Estimates, from a fitted model

Columns: ML-estimated band gap [eV]; ML-estimated highest optical mode frequency [cm^-1]
SrBiCl0.85S0.15O2 | 3.12, 640
ZnEuSiS4 | 2.69, 520
AgPS2 | 2.52, 570
Al2GeNiSe6 | 1.32, 410
LaErSe3 | 1.55, 210
Nb3Ba2KO10 | 3.28, 870
CrCa2O4 | 1.10, 670
BBr2.73I0.27 | 4.26, 770